Machine-learning estimates, not calculations

zincite (zinc(II) oxide), Mn(i)–Sc(Zn) center by ML-predicted HSE → binding energy Eb for neutral defects (isolated defects minus complex) 0.21 eV
4H-carborundum (P63mc), Na(i)–B(Si) center by estimated HSE → binding energy Eb for Fermi energy at mid-gap (isolated defects minus complex) 0.93 eV
HfO2 (Pca21), Ti on Hf's site next to W on Hf's site by ML-estimated HSE → binding energy Eb for (Ti(Hf)-W(Hf))[+1] from Ti(Hf)[0] + W(Hf)[+1] (isolated defects minus complex) 0.19 eV
theta-Al2O3 (C2/m), Ta on Al's site next to Ti on Al's site by ML-predicted HSE → binding energy Eb for (Ta(Al)-Ti(Al))[+1] from Ta(Al)[+1] + Ti(Al)[0] (isolated defects minus complex) 0.45 eV